Predictions of a model fitted to DFT for materials that may not exist (not simulated directly)

formula	space group	case	functional	remark	result
LaY4	#65	-	ML-DFT-r2SCAN	-	estimated energy gap 0.00 eV
Zn3Cu2Ag2Pd	#115	-	ML-DFT-r2SCAN	-	room-temperature resistivity 5.5 μΩ·cm
ScMn6V3Zn2S24	Immm	-	ML-r2SCAN+rVV10	-	estimated energy gap 0.00 eV
F-43m InP(111)A on Fd-3m Gd2Ti2O7(100)	-	-	ML-r2SCAN+rVV10 with HSE06 band edges	4f levels left out	valence band offset ΔE_v (positive if lower in Gd2Ti2O7) 2.87 eV
Ca7LaIrPd10Pt10	#156	(02-21) facet	ML-DFT-r2SCAN	-	surface energy σ 1.42 J/m^2
NiCrTiS4	#8	(310) facet	ML-DFT-r2SCAN	-	IP 5.52 eV
La2SiAuO6	P21/c	-	ML-r2SCAN+U and HSE06	-	total (electronic + ionic) dielectric constant 18.9
Hf56Fe44 metallic glass (2.336 g/cm3)	-	-	ML-r2SCAN+rVV10	a learned potential made the glass	tensile modulus 107 GPa